RuO2(110)/monolayer α-In2Se3 (tetrahedral In down) contact
functional: ML-r2SCAN+rVV10
Wad (unrelaxed): 0.40 J m⁻²

CrSb5O12 [#5]
functional: ML-r2SCAN+U
CBM effective mass: 0.95 m0

HgBe(SeCN)4 [#82]
functional: ML-r2SCAN
effective mass of holes: 4.8 m0

film of SnF4(001) on GaS(0001)
functional: ML-r2SCAN+rVV10
remark: this method failed a lab check
interface separation energy: 0.15 J m⁻²

Al3Ru on top of a-HfO2
functional: ML-r2SCAN
remark: a learned potential made the glass; this method failed a lab check
EWF: 3.47 eV

ZnRh2O4 [Fd-3m], Au on Rh's site
functional: ML-HSE06
remark: further charges may be stable
(+1/0) level relative to the valence band maximum: 0.35 eV

glassy germanium-tellurium-selenium (26 at.% Ge, 54 at.% Te and 20 at.% Se)
functional: ML-r2SCAN+rVV10
remark: a learned potential made the glass
mass density: 5.09 g/cm³

Ca5Zn2In2Bi3Sb3 [#2]
functional: ML-r2SCAN+rVV10
intraband plasma frequency: 1.52 eV

Y2Re2C3 (001) [#12]
functional: ML-r2SCAN
surface energy: 1.83 J m⁻²

Ac9Zr5Rh6Au2 [#166]
functional: ML-r2SCAN
shear modulus: 21.5 GPa

AgWB4 (010) [#65]
functional: ML-r2SCAN
electron work function: 4.17 eV

Hf in the Al matrix (T = 600 K)
functional: ML-r2SCAN
grain boundary segregation free energy: -0.33 eV

CsLu2AgO4 [#164], temperature: 300
functional: ML-r2SCAN
average lattice thermal conductivity κL at 300 K without isotope scattering (Boltzmann transport equation, r2SCAN): 7.9 W m-1 K-1

ZnBe2Te3 [Cmmm]
functional: ML-r2SCAN+rVV10
remark: without LO-TO splitting
top zone-centre optical mode: 506 cm⁻¹

Ga5Al7O16 [#194]
functional: ML-r2SCAN and HSE06
static dielectric constant κ: 12.1

YMg3P3 [#164]
functional: ML-r2SCAN+rVV10
average lattice thermal conductivity κL at 300 K without isotope scattering (Boltzmann transport equation, r2SCAN): 5.6 W m-1 K-1